These calculated values have been blurred a little, so none is exact

formula & symmetry & system & functional & remark & result \\
\hline
diamond-cubic Ge & Fd-3m & P on Ge's site next to interstitial F & approximate hybrid DFT (HSE06) & - & complex binding energy for Fermi energy at the conduction band edge (positive = bound) 0.33 eV \\
hexagonal La2O3 & P-3m1 & N on O's site next to a vacancy of O & approximate hybrid DFT (HSE06) & a level of v_O(-1) may be missing; a level of N_O–v_O may be missing & complex binding energy for N$_\text{O}$ (q = -1) + V$_\text{O}$ (q = -1) -> (N$_\text{O}$–V$_\text{O}$) (q = -2) (positive = bound) -0.25 eV \\
4H-silicon carbide & - & V$_\text{Si}$–Mg$_\text{Si}$ & approximate hybrid DFT (HSE06) & Mg_Si–v_Si(+2) can rearrange into a lower defect; Mg_Si–v_Si can rearrange into a lower defect; at or just beyond a band edge in HSE06 & trap level E$_{t}$ − E$_{v}$ (2+/+) 0.24 eV \\
wurtzite GaN & P63mc & Sn on Ga's site next to interstitial N & approximate hybrid DFT (HSE06) & - & trap level E$_{t}$ − E$_{v}$ (2+/+) 1.17 eV \\
HfZrO$_{4}$ (HZO) & Pc & V$_\text{Zr}$–Ta$_\text{Hf}$, an ordered alloy & approximate hybrid DFT (HSE06) & Ta_Hf–v_Zr can rearrange into a lower defect; v_Zr can rearrange into a lower defect & complex binding energy for Ta$_\text{Hf}$ (q = +1) + V$_\text{Zr}$ (q = -2) -> (Ta$_\text{Hf}$–V$_\text{Zr}$) (q = -1) (positive = bound) 0.6 eV \\
alpha-Al2O3 & R-3c & F on O's site next to a vacancy of Al & approximate hybrid DFT (HSE06) & F_O–v_Al(+3) can rearrange into a lower defect; the host may rearrange around F_O–v_Al(+3); the host may rearrange around F_O–v_Al(+2) & trap level E$_{t}$ − E$_{v}$ (3+/2+) 0.19 eV \\
2H-tungsten diselenide & - & V$_\text{W}$–N$_\text{Se}$ & approximate hybrid DFT (HSE06) & - & complex binding energy for Fermi energy at mid-gap (positive = bound) -0.06 eV \\
monoclinic gallium oxide & - & V$_\text{Ga}$–Hf$_\text{Ga}$ & approximate hybrid DFT (HSE06) & Hf_Ga–v_Ga can rearrange into a lower defect; v_Ga can rearrange into a lower defect & complex binding energy for Hf$_\text{Ga}$ (q = +1) + V$_\text{Ga}$ (q = -3) -> (Hf$_\text{Ga}$–V$_\text{Ga}$) (q = -2) (positive = bound) 1.34 eV \\
InGaZnO$_{4}$ (IGZO) & P2/m & V$_\text{O}$–Zn$_\text{Ga}$, an ordered alloy & approximate hybrid DFT (HSE06) & - & complex binding energy for Fermi energy at mid-gap (positive = bound) 0.97 eV \\
GaP (gallium phosphide) & - & V$_\text{P}$–Cd$_\text{Ga}$ & approximate hybrid DFT (HSE06) & - & trap level E$_{t}$ − E$_{v}$ (-/2-) 1.43 eV \\
hcp titanium & - & vacancy-mediated zirconium diffusion on the titanium sublattice & approximate DFT (r2SCAN) & - & 3D migration energy barrier E$_{m}$ 0.72 eV \\
monoclinic hafnium oxide & - & Li$_\text{i}$–Mg$_\text{Hf}$ & approximate hybrid DFT (HSE06) & - & complex binding energy for Mg$_\text{Hf}$ (q = -2) + Li$_\text{i}$ (q = +1) -> (Mg$_\text{Hf}$–Li$_\text{i}$) (q = -1) (positive = bound) 1.13 eV \\
hexagonal germanium dioxide & - & V$_\text{O}$–V$_\text{O}$ & approximate hybrid DFT (HSE06) & - & complex binding energy for neutral pair from neutral constituents (positive = bound) 0.61 eV \\
bulk 2H-molybdenum disulfide & - & vacancy-mediated nitrogen diffusion on the sulfur sublattice, q=+1 & approximate DFT (r2SCAN) & In r2SCAN, at the highest saddle, a mostly empty level lies below the host's valence edge, so the defect may not quite hold this charge there & migration energy barrier E$_{m}$ parallel to the (0 0 1) plane 3.59 eV \\
anatase titanium dioxide & - & vacancy-mediated chlorine diffusion on the oxygen sublattice, q=+3 & approximate DFT (r2SCAN) & The r2SCAN search in 96 sites also met a path whose top is at only about 1.5 eV & 3D migration energy barrier E$_{m}$ 2.13 eV \\
AlN (aluminum nitride) & - & V$_\text{N}$–V$_\text{Al}$ & approximate hybrid DFT (HSE06) & - & trap level E$_{t}$ − E$_{v}$ (+/0) 2.03 eV \\